Surrogate-model predictions

Pt₃Ge₂(100)/YSi(010)
functional: surrogate r²SCAN+rVV10
ideal work of separation: 3.5 J m⁻²

I4/mmm CaO2(001) on R-3c LaAlO3(01-12)
functional: surrogate r²SCAN+rVV10
ideal work of separation: 0.9 J m⁻²

HfMo₂(100)/tetragonal YSi₂(001)
functional: surrogate r²SCAN+rVV10
ideal work of separation: 4.3 J m⁻²

Fm-3m Co(110) on Im-3m V(110)
functional: surrogate r²SCAN+rVV10
ideal work of separation: 5.6 J m⁻²

P-31m Ta2N(0001) on Pm-3m ScPt(110)
functional: surrogate r²SCAN+rVV10
ideal work of separation: 3.7 J m⁻²

I-42d CuBS2(110) on I-42d SiO2(101)
functional: surrogate r²SCAN+rVV10
ideal work of separation: 1.2 J m⁻²

RbCl(100)/SnO₂(110)
functional: surrogate r²SCAN+rVV10
ideal work of separation: 0.5 J m⁻²

P6/mmm LaCu2(0001) on R-3 La4Ti3O12(0001)
functional: surrogate r²SCAN+rVV10
remark: this method failed a lab check: work of separation
ideal work of separation: 1.2 J m⁻²

ZnSnSb₂(101)/hexagonal MoTe₂(0001)
functional: surrogate r²SCAN+rVV10
ideal work of separation: 0.2 J m⁻²

RuB₂(001)/CaAg(111)
functional: surrogate r²SCAN+rVV10
ideal work of separation: 3 J m⁻²

ThRh₃(100)/Y₅Ge₃(101̄0)
functional: surrogate r²SCAN+rVV10
ideal work of separation: 4.2 J m⁻²

Cd(0001) coating on VC(110)
functional: surrogate r²SCAN+rVV10
remark: this method has passed no lab check, and failed one on pairs that react
ideal work of separation: 2.1 J m⁻²

Ir(100)/LaNbO₄(010)
functional: surrogate r²SCAN+rVV10
remark: this method failed a lab check: work of separation
ideal work of separation: 1.1 J m⁻²

Ti₅Te₄(110)/ZrGe₂(001)
functional: surrogate r²SCAN+rVV10
ideal work of separation: 1.1 J m⁻²

CoSi₂(111)/NbB₂(0001)
functional: surrogate r²SCAN+rVV10
ideal work of separation: 4.8 J m⁻²

Fm-3m PbSe(110) on P-62m SrAs(10-10)
functional: surrogate r²SCAN+rVV10
ideal work of separation: 0.9 J m⁻²